formula, method, remark, static dielectric constant ε_0
a-Ba0.63Ge0.37O1.37, ML-r2SCAN, a learned potential made the glass, 14
a-Ta0.4Hf0.33Si0.27O2.2, ML-r2SCAN, a learned potential made the glass, 12
amorphous Hf48Te30Ta22 oxide, ML-r2SCAN, a learned potential made the glass, 18
amorphous Al55La45 oxynitride with 38% N, ML-r2SCAN, a learned potential made the glass, 19
amorphous Ir82Si13B5 oxide, ML-r2SCAN, a learned potential made the glass, 12
a-HfSiZrOx (Hf:Si:Zr = 86:10:4), ML-r2SCAN, a learned potential made the glass, 17
"a-SiNH (atomic ratio Si:N:H = 38:40:22, density 2.081 g/cm³)", ML-r2SCAN, a learned potential made the glass, 6.0
a-W0.98N0.02 (density 2.439 g/cm³), ML-r2SCAN, a learned potential made the glass, 17